- monoclinic Ti2N2Po in C2/c, #15: ML-HSEsol formation enthalpy -1.30 eV per atom
- Ge0.28125Si0.71875/Ge0.53125Si0.46875 heterojunction (substrate: Ge(110)): ML-HSE06+SOC (remark: this method failed a lab check) conduction-band edge of Si0.46875Ge0.53125 above that of Si0.71875Ge0.28125 0.16 eV
- monoclinic SrNdGaGeO6 in P2_1, #4: ML-r2SCAN (remark: 4f levels left out) predicted energy band gap 3.45 eV
- orthorhombic SbO(AsO4) in P2_12_12_1, #19, Te replacing Sb: ML-HSE06 (remark: further charges may be stable) (+1/0) defect level above the top of the valence band 3.41 eV
- diamond-type C(111) with a Cu3Au(111) overlayer: ML-r2SCAN+rVV10 (remark: this method failed a lab check) W_sep 1.20 J m⁻²
- orthorhombic BaLu2O4 in Pbcn, #60, O monovacancy: ML-DD-RSH-CAM (remark: further charges may be stable) (0/-1) defect level above the top of the valence band 5.98 eV
- Pb2ZrTiO6(110) (I4mm) [perovskite (100)] covered by Ni3Sn4(20-1) (C2/m): ML-r2SCAN+rVV10 with HSE06 band edges (remark: this method failed a lab check) φ_Bn 0.93 eV
- SnO2(110) (P4_2/mnm)/TbNiSb(100) (F-43m) heterointerface: ML-r2SCAN+rVV10 with HSE06 band edges (remark: 4f levels left out) valence-band edge of SnO2 above that of TbNiSb -3.25 eV